Neural-network predictions for known or invented materials:

- NbB2 (10-11) (P6/mmm) contact on GeO2 (10-11) (P3121): ML-r2SCAN+rVV10 with HSE06 band edges (remark: this method failed a lab check) Schottky barrier Φn 1.02 eV
- NbSe3 (001) (P21/m) contact on LuTaO4 (010) (P2/c): ML-r2SCAN+rVV10 with HSE06 band edges (remark: this method failed a lab check) Schottky barrier Φn 2.00 eV
- TaAs (001) (I41md) contact on NdAlO3 (10-14) (R-3c): ML-r2SCAN+rVV10 with HSE06 band edges (remark: this method failed a lab check; 4f levels left out) Schottky barrier Φn 1.36 eV
- P63/mmc La(0001) on R-3m TlErS2(0001): ML-r2SCAN+rVV10 with HSE06 band edges (remark: this method failed a lab check; 4f levels left out) Schottky barrier Φn 0.52 eV
- Fe (100) (Im-3m) contact on Xe (111) (Fm-3m): ML-r2SCAN+rVV10 with HSE06 band edges (remark: this method failed a lab check) Schottky barrier Φn 2.36 eV
- Cu (100) (Fm-3m) contact on InSbS3 (001) (Pnma): ML-r2SCAN+rVV10 with HSE06 band edges (remark: this method failed a lab check) Schottky barrier Φn 0.35 eV
- P63/mmc NbSe2(0001) on F-43m BAs(110): ML-r2SCAN+rVV10 with HSE06 band edges (remark: this method failed a lab check) Schottky barrier Φn 1.27 eV
- LaPd3 (111) (Pm-3m) contact on LaOF (101) (P4/nmm): ML-r2SCAN+rVV10 with HSE06 band edges (remark: this method failed a lab check) Schottky barrier Φn 2.83 eV
- Nb2AlC (10-10) (P63/mmc) contact on MgTe (10-10) (P63mc): ML-r2SCAN+rVV10 with HSE06 band edges (remark: this method failed a lab check) Schottky barrier Φn 1.42 eV
- NiAs (10-10) (P63/mmc) contact on HfO2 (100) (Pca21), coincidence cell 2: ML-r2SCAN+rVV10 with HSE06 band edges (remark: this method failed a lab check) Schottky barrier Φn 2.12 eV
- Cu3Ge (001) (Pmmn) contact on ZrO2 (111) (Fm-3m): ML-r2SCAN+rVV10 with HSE06 band edges (remark: this method failed a lab check) Schottky barrier Φn 1.34 eV
- Cmcm LaRh(111) on Pnma BaCO3(001): ML-r2SCAN+rVV10 with HSE06 band edges (remark: this method failed a lab check) Schottky barrier Φn 1.23 eV
- LiTl (110) (Pm-3m) contact on Sb2Se3 (101) (Pnma): ML-r2SCAN+rVV10 with HSE06 band edges (remark: this method failed a lab check) Schottky barrier Φn 0.22 eV
- Hf2Ge (211) (I4/mcm) contact on ZnSe (100) (F-43m): ML-r2SCAN+rVV10 with HSE06 band edges (remark: this method failed a lab check) Schottky barrier Φn 1.08 eV
- P63/mmc PtSn(10-11) on Cmcm InBr(010): ML-r2SCAN+rVV10 with HSE06 band edges (remark: this method failed a lab check) Schottky barrier Φn 0.78 eV
- V (100) (Im-3m) contact on BP (110) (F-43m): ML-r2SCAN+rVV10 with HSE06 band edges (remark: this method failed a lab check) Schottky barrier Φn 1.12 eV
- Fd-3m PrMg2(111) on Ia-3d Y3Al5O12(100): ML-r2SCAN+rVV10 with HSE06 band edges (remark: this method failed a lab check; 4f levels left out) Schottky barrier Φn 1.10 eV
- Pnma HfSi(001) on Immm Sr2PdO3(001): ML-r2SCAN+rVV10 with HSE06 band edges (remark: this method failed a lab check) Schottky barrier Φn 0.42 eV
- Fm-3m TiN(100) on Pnnm In4Se3(100): ML-r2SCAN+rVV10 with HSE06 band edges (remark: this method failed a lab check) Schottky barrier Φn -0.09 eV
- ThNi2 (10-10) (P6/mmm) contact on TiNiSn (110) (F-43m): ML-r2SCAN+rVV10 with HSE06 band edges (remark: this method failed a lab check) Schottky barrier Φn 0.12 eV
- NiSi (111) (Pnma) contact on Mg3P2 (110) (Ia-3): ML-r2SCAN+rVV10 with HSE06 band edges (remark: this method failed a lab check) Schottky barrier Φn 0.54 eV
- P63/mmc CuS(0001) on Ama2 Sr2GeSe4(100): ML-r2SCAN+rVV10 with HSE06 band edges (remark: this method failed a lab check) Schottky barrier Φn 0.69 eV
- Mo2GaC (0001) (P63/mmc) contact on AlInAs2 (001) (P-4m2) [zincblende (100)]: ML-r2SCAN+rVV10 with HSE06 band edges (remark: this method failed a lab check) Schottky barrier Φn 0.55 eV
- Au (100) (Fm-3m) contact on K2Te (111) (Fm-3m): ML-r2SCAN+rVV10 with HSE06 band edges (remark: this method failed a lab check) Schottky barrier Φn 0.92 eV
- Cr (100) (Im-3m) contact on CuAlS2 (110) (I-42d): ML-r2SCAN+rVV10 with HSE06 band edges (remark: this method failed a lab check) Schottky barrier Φn 1.41 eV
- HfGe2 (001) (Cmcm) contact on Mg2Si (111) (Fm-3m): ML-r2SCAN+rVV10 with HSE06 band edges (remark: this method failed a lab check) Schottky barrier Φn 0.19 eV
- ScAl3 (100) (Pm-3m) contact on La2TiO5 (010) (Pnma): ML-r2SCAN+rVV10 with HSE06 band edges (remark: this method failed a lab check) Schottky barrier Φn 0.83 eV
- CuS2 (100) (Pa-3) contact on SrTe (100) (Fm-3m): ML-r2SCAN+rVV10 with HSE06 band edges (remark: this method failed a lab check) Schottky barrier Φn 2.11 eV
- Pmmn Ag3Sn(100) on C2/c Ho2WO6(110): ML-r2SCAN+rVV10 with HSE06 band edges (remark: this method failed a lab check; 4f levels left out) Schottky barrier Φn 0.56 eV
- Fe2B (101) (I4/mcm) contact on KAlF4 (102) (P4/mbm): ML-r2SCAN+rVV10 with HSE06 band edges (remark: this method failed a lab check) Schottky barrier Φn 2.74 eV
- Hf2Ge (211) (I4/mcm) contact on AlF3 (11-20) (R-3c): ML-r2SCAN+rVV10 with HSE06 band edges (remark: this method failed a lab check) Schottky barrier Φn 2.86 eV
- TiAl3 (112) (I4/mmm) contact on MoSe2 (0001) (P63/mmc): ML-r2SCAN+rVV10 with HSE06 band edges (remark: this method failed a lab check) Schottky barrier Φn 0.50 eV